ML estimates for possibly hypothetical materials (not first-principles results):

Formula; Functional; Remark; eWF [eV]
Ru3La gate electrode on a-HfSiO4; ML-DFT (r2SCAN); "a learned potential made the glass; this method failed a lab check"; 3.78
AuPd gate electrode on a-ZrO2; ML-DFT (r2SCAN); "a learned potential made the glass; this method failed a lab check"; 4.97
AlIn on amorphous HfO2 with 2 O/nm² between them; ML-DFT (r2SCAN); "a learned potential made the glass; this method failed a lab check"; 3.71
largely disordered LaPt on amorphous Al2O3; ML-DFT (r2SCAN); "a learned potential made the glass; this method failed a lab check"; 3.32
LaTl gate electrode on a-HfSiO4; ML-DFT (r2SCAN); "a learned potential made the glass; this method failed a lab check"; 3.70
crystalline BeCr on amorphous ZrO2; ML-DFT (r2SCAN); "a learned potential made the glass; this method failed a lab check"; 3.89
NiZn gate electrode on a-HfSiO4, with 7 interfacial O atoms per nm²; ML-DFT (r2SCAN); "a learned potential made the glass; this method failed a lab check"; 5.11
crystalline Ni3Ag gate electrode on a-ZrO2; ML-DFT (r2SCAN); "a learned potential made the glass; this method failed a lab check"; 4.39
Ag3Cr gate electrode on a-Al2O3; ML-DFT (r2SCAN); "a learned potential made the glass; this method failed a lab check"; 4.11
NiSi on amorphous Al2O3 with 2 O/nm² between them; ML-DFT (r2SCAN); "a learned potential made the glass; this method failed a lab check"; 4.42
crystalline W3Re on amorphous HfO2 with 2 O/nm² between them; ML-DFT (r2SCAN); "a learned potential made the glass; this method failed a lab check"; 4.20
Ca3Ti on amorphous HfO2 with 4.5 O/nm² between them; ML-DFT (r2SCAN); "a learned potential made the glass; this method failed a lab check"; 3.31
Cd3Sn on amorphous HfSiO4; ML-DFT (r2SCAN); "a learned potential made the glass; this method failed a lab check"; 4.19
Ti3Co gate electrode on a-HfSiO4; ML-DFT (r2SCAN); "a learned potential made the glass; this method failed a lab check"; 3.92
Mo3V gate electrode on a-ZrO2; ML-DFT (r2SCAN); "a learned potential made the glass; this method failed a lab check"; 3.99
Sc3Nb gate electrode on a-ZrO2; ML-DFT (r2SCAN); "a learned potential made the glass; this method failed a lab check"; 3.59
InSi3 on amorphous Al2O3 with 4.5 O/nm² between them; ML-DFT (r2SCAN); "a learned potential made the glass; this method failed a lab check"; 4.26
Ba3Re on amorphous Al2O3; ML-DFT (r2SCAN); "a learned potential made the glass; this method failed a lab check"; 3.23
crystalline W3HfN4 on amorphous ZrO2 with 2 O/nm² between them; ML-DFT (r2SCAN); "a learned potential made the glass; this method failed a lab check"; 4.01
Al3Pd gate electrode on a-HfO2; ML-DFT (r2SCAN); "a learned potential made the glass; this method failed a lab check"; 3.44
crystalline LaTaC2 gate electrode on a-HfO2; ML-DFT (r2SCAN); "a learned potential made the glass; this method failed a lab check"; 3.86
NiLa gate electrode on a-Al2O3; ML-DFT (r2SCAN); "a learned potential made the glass; this method failed a lab check"; 3.32
Ir3In gate electrode on a-Al2O3; ML-DFT (r2SCAN); "a learned potential made the glass; this method failed a lab check"; 4.41
IrAl gate electrode on a-ZrO2; ML-DFT (r2SCAN); "a learned potential made the glass; this method failed a lab check"; 4.09
CoSb on amorphous HfO2 with 2 O/nm² between them; ML-DFT (r2SCAN); "a learned potential made the glass; this method failed a lab check"; 5.07
BeTi gate electrode on a-Al2O3, with 7 interfacial O atoms per nm²; ML-DFT (r2SCAN); "a learned potential made the glass; this method failed a lab check"; 3.80
Cu3Cd gate electrode on a-SiO2; ML-DFT (r2SCAN); "a learned potential made the glass; this method failed a lab check"; 3.89
ZnGa gate electrode on a-Al2O3; ML-DFT (r2SCAN); "a learned potential made the glass; this method failed a lab check"; 3.89
largely disordered Ca3Ba gate electrode on a-ZrO2; ML-DFT (r2SCAN); "a learned potential made the glass; this method failed a lab check"; 3.47
Ir3Ni gate electrode on a-Al2O3; ML-DFT (r2SCAN); "a learned potential made the glass; this method failed a lab check"; 4.89
crystalline NbZrN2 gate electrode on a-SiO2; ML-DFT (r2SCAN); "a learned potential made the glass; this method failed a lab check"; 3.89
Lu3Mo gate electrode on a-ZrO2; ML-DFT (r2SCAN); "a learned potential made the glass; this method failed a lab check"; 3.57